These calculated values have been blurred a little, so none is exact

crystal & space group & system & method & binding energy Eb for In_Hf (q = -1) + Ta_Hf (q = -1) ⇌ (In_Hf-Ta_Hf) (q = -2) (energy cost of separating the pair) [eV] \\
\hline
monoclinic HfO2 & P21/c & In on Hf's site next to Ta on Hf's site & approximate hybrid DFT (HSE06) & 0.37 \\